CrGa5Ti6 [Immm] was studied in ML-r²SCAN, where its plasma energy equals 2.16 eV.